Approximate values: calculated results with some random noise added.

The short answer is that the approximate r2SCAN+rVV10 with HSE06 band edges E_c − E_F at the interface for orthorhombic CaPtO₃ (110) covered by tetragonal MnIr (112) (remark: this method failed a lab check: a barrier's change between two metals on one substrate) is 2.33 eV.
Applied to Nb3Ga2 on AlGaSb2(001) (remark: this method failed its lab check), approximate r2SCAN with HSE06 band edges gives the E_c − E_F at the interface as about 0.56 eV.
Based on approximate r2SCAN with HSE06 band edges, the E_c − E_F at the interface for Pd on AlP(001) (remark: this method failed a lab check: a barrier's change between two contacts on one III–V crystal; this method failed a lab check: a barrier's change between two nitrides or other such compounds on Si or Ge) is estimated at about 0.82 eV.
For reference, the approximate r2SCAN with HSE06 band edges E_c − E_F at the interface for strontium monogermanide in contact with indium phosphide (100) (remark: this method failed its lab check) is 0.00 eV.
With approximate r2SCAN+rVV10 with HSE06 band edges, the E_c − E_F at the interface for the Zr-ended calcium zirconate (010)/nickel (111) interface is about 2.3 eV.
The E_c − E_F at the interface for Pm-3m CoAl(100) on I-4 ZnAl2Te4(100) (remark: this method failed a lab check: a barrier's change between two metals on one substrate), according to approximate r2SCAN+rVV10 with HSE06 band edges, is about 1.85 eV.
System: Pd3B on Si(001) (remark: this method failed its lab check); functional: approximate r2SCAN with HSE06 band edges; E_c − E_F at the interface: about 0.61 eV.
